Neural-network predictions for real and hypothetical materials (not calculations):

ε-Cu15Si4(100)/rhombohedral KLaTe2(10-14) interface
functional: ML-r2SCAN+rVV10 with HSE06 band edges
remark: this method failed a lab check
n-type SBH: 0.64 eV

R-3c Ni3C(01-12) on Pca21 ZrO2(100)
functional: ML-r2SCAN+rVV10 with HSE06 band edges
remark: this method failed a lab check
n-type SBH: 1.49 eV

rhombohedral Ni3S2(01-12)/tetragonal PtS(101) interface
functional: ML-r2SCAN+rVV10 with HSE06 band edges
remark: this method failed a lab check
n-type SBH: 0.83 eV

P63/mmc V2AlC(0001) on C2/c Ta2O5(110)
functional: ML-r2SCAN+rVV10 with HSE06 band edges
remark: this method failed a lab check
n-type SBH: 0.53 eV

cubic TiN(100)/hexagonal MoS2(0001) interface
functional: ML-r2SCAN+rVV10 with HSE06 band edges
remark: this method failed a lab check
n-type SBH: 0.30 eV

Pm-3m YPd3(100) on Pm-3m LaAlO3(110)
functional: ML-r2SCAN+rVV10 with HSE06 band edges
remark: this method failed a lab check
n-type SBH: 0.98 eV

P63/mcm Zr5Si3(10-10) on P213 RuSi(110)
functional: ML-r2SCAN+rVV10 with HSE06 band edges
remark: this method failed a lab check
n-type SBH: 0.46 eV

rock-salt NbN(100)/cubic ZnSe(100) interface, fit 2
functional: ML-r2SCAN+rVV10 with HSE06 band edges
remark: this method failed a lab check
n-type SBH: 0.51 eV

hexagonal Ti2AlC(0001)/orthorhombic Rb2S5(001) interface
functional: ML-r2SCAN+rVV10 with HSE06 band edges
remark: this method failed a lab check
n-type SBH: 1.46 eV

P-Ti3AlC(110)/rhombohedral LiTaO3(11-20) interface
functional: ML-r2SCAN+rVV10 with HSE06 band edges
remark: this method failed a lab check
n-type SBH: 0.72 eV

B35 CoSn(10-10)/cubic ScN(100) interface
functional: ML-r2SCAN+rVV10 with HSE06 band edges
remark: this method failed a lab check
n-type SBH: 0.05 eV

body-centered cubic Nb(110)/cubic InAs(110) interface
functional: ML-r2SCAN+rVV10 with HSE06 band edges
remark: this method failed a lab check
n-type SBH: -0.47 eV

hexagonal YSi2(10-10)/CrVO4-type InVO4(001) interface
functional: ML-r2SCAN+rVV10 with HSE06 band edges
remark: this method failed a lab check
n-type SBH: 1.09 eV

hexagonal NiSb(10-10)/orthorhombic MoO3(100) interface
functional: ML-r2SCAN+rVV10 with HSE06 band edges
remark: this method failed a lab check
n-type SBH: 0.31 eV

tetragonal TiAl(001)/orthorhombic As2O5(101) interface
functional: ML-r2SCAN+rVV10 with HSE06 band edges
remark: this method failed a lab check
n-type SBH: 0.17 eV

orthorhombic Ni2Si(101)/rhombohedral NaTlO2(10-14) interface
functional: ML-r2SCAN+rVV10 with HSE06 band edges
remark: this method failed a lab check
n-type SBH: -0.47 eV

P-6m2 TaN(10-10) on P-3m1 HfSe2(0001), fit 2
functional: ML-r2SCAN+rVV10 with HSE06 band edges
remark: this method failed a lab check
n-type SBH: 0.71 eV

cubic LaZn(100)/orthorhombic FeP2(101) interface
functional: ML-r2SCAN+rVV10 with HSE06 band edges
remark: this method failed a lab check
n-type SBH: 0.72 eV

orthorhombic Ag3Sn(001)/rhombohedral NaInSe2(10-14) interface
functional: ML-r2SCAN+rVV10 with HSE06 band edges
remark: this method failed a lab check
n-type SBH: 0.22 eV

Pm-3n W(110) on I41/amd CaCrO4(100)
functional: ML-r2SCAN+rVV10 with HSE06 band edges
remark: this method failed a lab check
n-type SBH: 0.21 eV

P-6m2 TaN(11-20) on P-6m2 InSe(0001), fit 2
functional: ML-r2SCAN+rVV10 with HSE06 band edges
remark: this method failed a lab check
n-type SBH: 0.36 eV

hexagonal MoP(0001)/Sr3MgNb2O9(0001) [P-3m1] interface
functional: ML-r2SCAN+rVV10 with HSE06 band edges
remark: this method failed a lab check
n-type SBH: 0.30 eV

hexagonal NbB2(10-11)/trigonal Ge2Sb2Te5(0001) interface
functional: ML-r2SCAN+rVV10 with HSE06 band edges
remark: this method failed a lab check
n-type SBH: -0.07 eV

cubic SrTl(111)/orthorhombic PdSe2(001) interface
functional: ML-r2SCAN+rVV10 with HSE06 band edges
remark: this method failed a lab check
n-type SBH: 0.29 eV